Neural-network predictions for real and hypothetical materials (not calculations).

[ML-r2SCAN] Cu7Sn in P21/m, No. 11, (100) surface: work function = 4.6 eV
[ML-r2SCAN] NiPd3Fe in C2/m: plasma frequency = 5.1 eV
[ML-r2SCAN] a-HfO2–crystalline HfN interface (remark: a learned potential made the glass): unrelaxed work of separation = 2.8 J/m²
[ML-r2SCAN] Cs3Be2F8 in R-3m, No. 166, (01-12) surface: work function = 6.3 eV
[ML-r2SCAN] La2AlRu2 in C2/c, No. 15, (101) surface: work function = 3.2 eV
[ML-r2SCAN] Ca7Pt3 in P63mc, No. 186: shear modulus = 15 GPa
[ML-r2SCAN] Fe3RhAl4 in P4/mmm, (215) surface: surface energy = 2.1 J/m2
[ML-r²SCAN+rVV10] Os3IrInSi3 in Cm, No. 8: shear modulus = 99 GPa
[ML-r2SCAN] KLi7Sc2I8Cl6 in I212121, No. 24: predicted band gap = 2.7 eV
[ML-r2SCAN] Nb6IrAl in Pm-3, (211) surface: work function = 4.0 eV
[ML-r²SCAN with HSE06's shift] amorphous Sn56Ni24Si20 oxide (remark: a learned potential made the glass; this method failed a lab check): predicted Tauc gap = 2.9 eV
[ML-r²SCAN+U] BaV3O7 in Pmmn: bulk modulus = 55 GPa
[ML-r²SCAN+rVV10] monolayer MoSSe (Se side down) on Ru(10-10): unrelaxed work of separation = 1.5 J/m²
[ML-r²SCAN with HSE06 band edges] ZnSe in F-43m, No. 216, substitutional Li impurity at the Zn site (remark: further charges may be stable): transition level above valence band (0/-1) = 0.1 eV
[ML-r²SCAN+rVV10] Hf5GaSb3 in P63/mcm, No. 193, (10-12) surface: surface energy = 1.6 J/m2
[ML-r²SCAN+rVV10] melt-quenched amorphous Si–Zr–Li–Sc–O (22.5 at.% Si, 6.4 at.% Zr, 3.9 at.% Li, 2.9 at.% Sc and 64.2 at.% O) (remark: a learned potential made the glass): formation energy = -3.1 eV/atom
[ML-HSE06] AgScSe2 in P-3m1, No. 164, substitutional I impurity at the Se site (remark: further charges may be stable): transition level above valence band (+1/0) = 1.5 eV
[ML-r2SCAN] Ru in P63/mmc, No. 194, dilute Co impurity: heat of solution from its element = 0.6 eV
[ML-r2SCAN] SrAc2O4 in I-42d: formation energy = -3.4 eV/atom
[ML-r2SCAN] Th2Te3 in P-4m2, No. 115: shear modulus = 30 GPa
[ML-r²SCAN+rVV10 with HSE06 band edges] ZrC (100)/single-layer HfSe2 (remark: this method failed a lab check): electron barrier = 0.2 eV
[ML-r²SCAN+rVV10] TaS3 bilayer (remark: this method failed a lab check): work of separation = 0.34 J/m²
[ML-r2SCAN] Li3ErSe3 in R-3, No. 148, neutral vacancy on the Se sublattice, Se-rich regime: formation energy = 5.0 eV
[ML-HSE06+D3] Al6InGaAs8 in Pmmm: predicted band gap = 1.6 eV
[ML-r2SCAN] AlN (0001)/Mg interface: interface energy = 1.4 J/m²
[ML-r2SCAN] Ta3Nb7 in C2/m, (510) surface: work function = 4.7 eV
[ML-r2SCAN] La3CoNi in C2/m, No. 12: plasma frequency = 2.2 eV
[an ML model of the study of adsorption in HSE06+D4 (starting from r²SCAN's structures)] Mg2Pd5Sb in Pbam, No. 55, (041) surface: adsorption energy of H by HSE06+D4 = -0.7 eV
[ML-r2SCAN] ScPd8Bi2 in P212121, No. 19: shear modulus = 33 GPa
[ML-r²SCAN+rVV10] Cd3UO6 in R-3, (0001) surface: surface energy = 0.9 J/m2
[ML-r²SCAN+rVV10] NiAl (110) deposited on KTaO3 (110) (remark: this method failed a lab check): work of separation = 0.9 J/m²
[ML-r2SCAN] C11H12O2 in P-1, No. 2, (011) surface: ionization potential = 5.4 eV